Estimates, from a fitted model

Columns: ML-estimated heat of formation [eV atom⁻¹]; ML-estimated highest optical phonon frequency [cm⁻¹]; ML-estimated Debye temperature Θ_D [K]; ML-estimated volume modulus [GPa]; ML-estimated atomic volume [Å³ per atom]
Tl2Se3: -0.23 220 125 22 28
LaAlPd4: -0.85 290 288 130 17.7
SeO: -0.55 680 189 19 18.8
Ta2VGe: -0.31 260 325 200 15.9
Ag2PtI4: -0.27 180 108 19 32
CeCd3 [P63/mmc]: -0.31 140 189 56 24
CoK2SO5: -1.86 1200 328 42 14.7
Ba3N2: -0.67 440 164 37 28
TiAl4O8: -3.36 880 813 170 10.1
Ca3Sn2: -0.70 220 258 40 31
CaLaBr5: -2.32 190 183 28 30
Be3P2: -0.49 680 751 100 12.8
Rb2MoCl6: -1.69 350 162 15 27
Gd3Ti2: -0.07 180 203 45 27
Ti4GaCo2: -0.39 350 425 150 14.6
Cs2W2O7: -2.32 960 219 40 17.4
Sr21Pt40: -0.82 180 230 130 19.7
CsTaI2O2: -2.05 740 139 21 29
RbNi: 0.17 310 121 13 37
CrSO5: -1.73 1200 502 53 11.6
Dy2S9Sn3: -1.15 350 274 57 22
Ni23N6: 0.04 610 377 200 10.1
TbAlSb2: -0.73 260 241 67 26
Tl3Mo2As5S15: -0.36 480 183 22 24